Estimates for ideal, clean interfaces

Within ML-r2SCAN+rVV10, hcp erbium (0001) deposited on hexagonal beryllium (10-10) is found to have an interfacial work of separation of 3.15 J/m^2.
tetragonal ditantalum silicide (101) deposited on tetragonal zinc fluoride (110) was studied in ML-r2SCAN+rVV10 (remark: this method failed a lab check: work of separation), where its interfacial work of separation equals 1.25 J/m^2.
orthorhombic platinum monogermanide (001) deposited on hexagonal thulium (10-10) was studied in ML-r2SCAN+rVV10, where its interfacial work of separation equals 4.13 J/m^2.
Within ML-r2SCAN+rVV10, AlB2-type ytterbium disilicide (10-11) deposited on hexagonal niobium nitride (10-12) is found to have an interfacial work of separation of 2.98 J/m^2.
orthorhombic scandium(III) telluride (001) deposited on cubic YNiBi (110) was studied in ML-r2SCAN+rVV10, where its interfacial work of separation equals 1.08 J/m^2.
Within ML-r2SCAN+rVV10, yttrium (0001) deposited on Si-terminated pentamolybdenum trisilicide (110) (W5Si3 structure) (remark: this method has passed no lab check, and failed one on pairs that react) is found to have an interfacial work of separation of 3.12 J/m^2.
cubic LaCd (100) deposited on hexagonal SrPd5 (0001) was studied in ML-r2SCAN+rVV10, where its interfacial work of separation equals 3.97 J/m^2.
Within ML-r2SCAN+rVV10, orthorhombic scandium digermanide (010) deposited on orthorhombic SRO (010) is found to have an interfacial work of separation of 4.85 J/m^2.
C2/c Cu6Sn5(001) on R-3m HgIn(01-12) was studied in ML-r2SCAN+rVV10, where its interfacial work of separation equals 1.47 J/m^2.
Within ML-r2SCAN+rVV10, Pm-3m Sc3InN(100) on Pm-3m TiIr3(100) is found to have an interfacial work of separation of 4.68 J/m^2.
Within ML-r2SCAN+rVV10, monoclinic tantalum diantimonide (001) deposited on CsCl-type NdHg (111) is found to have an interfacial work of separation of 2.44 J/m^2.
cubic LaRu2 (100) deposited on orthorhombic Bi2TeO6 (010) was studied in ML-r2SCAN+rVV10 (remark: this method failed a lab check: work of separation), where its interfacial work of separation equals 3.02 J/m^2.
cubic gallium antimonide (100) deposited on trigonal SrMg2N2 (0001) was studied in ML-r2SCAN+rVV10, where its interfacial work of separation equals 1.05 J/m^2.
Within ML-r2SCAN+rVV10, MAX-phase Ti2AlN (0001) deposited on hexagonal molybdenum diselenide (0001) (remark: this method failed a lab check: work of separation) is found to have an interfacial work of separation of 2.05 J/m^2.
D0a TaNi3 (010) deposited on trigonal tantalum hemicarbide (0001) was studied in ML-r2SCAN+rVV10, where its interfacial work of separation equals 5.63 J/m^2.
tetragonal ditungsten boride (001) deposited on cubic HfW2 (100) was studied in ML-r2SCAN+rVV10, where its interfacial work of separation equals 6.54 J/m^2.
tetragonal Ti5Te4 (100) deposited on cubic copper(I) chloride (110) was studied in ML-r2SCAN+rVV10 (remark: this method failed a lab check: work of separation), where its interfacial work of separation equals 0.54 J/m^2.
Within ML-r2SCAN+rVV10, Ni(001) on Al2O3(100) (β-gallia structure) (remark: this method failed a lab check: a work of adhesion's change between two substrates) is found to have an interfacial work of separation of 0.9 J/m^2.
Within ML-r2SCAN+rVV10, rock-salt neodymium monosulfide (100) deposited on rock-salt lithium iodide (110) (remark: this method failed a lab check: work of separation) is found to have an interfacial work of separation of 0.51 J/m^2.
Within ML-r2SCAN+rVV10, D022 NbGa3 (101) deposited on cubic magnesium stannide (110) (remark: this method failed a lab check: work of separation) is found to have an interfacial work of separation of 1.81 J/m^2.
Within ML-r2SCAN+rVV10, P63/mmc MnSb(10-10) on Cmc21 BaZnF4(010) (remark: this method failed a lab check: work of separation) is found to have an interfacial work of separation of 0.4 J/m^2.
Within ML-r2SCAN+rVV10, tetragonal Sr3Ti2O7 (001) deposited on stannite silver zinc tin sulfide (110) is found to have an interfacial work of separation of 0.55 J/m^2.
Within ML-r2SCAN+rVV10, β-WP2 (111) deposited on rhombohedral RbErS2 (10-14) (remark: this method failed a lab check: work of separation) is found to have an interfacial work of separation of 0.98 J/m^2.
Within ML-r2SCAN+rVV10, tetragonal Zr2Ni (110) deposited on cubic silicon (111) (remark: this method failed a lab check: work of separation) is found to have an interfacial work of separation of 3.88 J/m^2.
fcc palladium (111) deposited on orthorhombic titanium digermanide (010) was studied in ML-r2SCAN+rVV10, where its interfacial work of separation equals 3.6 J/m^2.
Within ML-r2SCAN+rVV10, wurtzite-derived Mg2PN3 (100) deposited on rhombohedral alumina (0001) is found to have an interfacial work of separation of 1.94 J/m^2.
Within ML-r2SCAN+rVV10, hexagonal Ti2GaC (0001) deposited on orthorhombic iridium monosilicide (010) is found to have an interfacial work of separation of 5.07 J/m^2.
tetragonal magnesium fluoride (100) deposited on tetragonal silver aluminum selenide (101) was studied in ML-r2SCAN+rVV10, where its interfacial work of separation equals 0.37 J/m^2.
Within ML-r2SCAN+rVV10, Cc Ga2Se3(010) on F-43m ZnS(110) is found to have an interfacial work of separation of 1.15 J/m^2.
Within ML-r2SCAN+rVV10, AgMg (110) deposited on magnesium aluminate (001) (spinel structure) (remark: this method failed a lab check: a work of adhesion's change between two substrates) is found to have an interfacial work of separation of 0.53 J/m^2.
lead (111) deposited on nickel monosilicide (111) (MnP structure) was studied in ML-r2SCAN+rVV10 (remark: this method has passed no lab check, and failed one on pairs that react), where its interfacial work of separation equals 1.53 J/m^2.
I4/mmm ZrAl3(001) on P6/mmm SrPd5(0001) was studied in ML-r2SCAN+rVV10, where its interfacial work of separation equals 4.94 J/m^2.